Estimates for ideal, clean interfaces

C2/m HgCdO2(100)/P4_2/mnm MnF2(110) interface | ML-predicted r2SCAN+rVV10 | work per unit area to separate the interface into two free surfaces 0.8 J m-2
Fm-3m Rh(110) on R-3c LaAlO3(0001) | ML-predicted r2SCAN+rVV10 (remark: this method failed a lab check: work of separation) | work per unit area to separate the interface into two free surfaces 1.2 J m-2
P6_3/mcm Ti5Si3(10-10)/P4/mbm KAlF4(001) interface | ML-predicted r2SCAN+rVV10 (remark: this method failed a lab check: work of separation) | work per unit area to separate the interface into two free surfaces 0.2 J m-2
I4_1md TaP(001)/Ccce AuSn4(001) interface | ML-predicted r2SCAN+rVV10 | work per unit area to separate the interface into two free surfaces 2.8 J m-2